{"formula": "melt-quenched amorphous Si27.6Zr8.2O49.4N14.8", "xc": "ML-r2SCAN+rVV10", "remark": "a learned potential made the glass", "modulus of elasticity [GPa]": 102}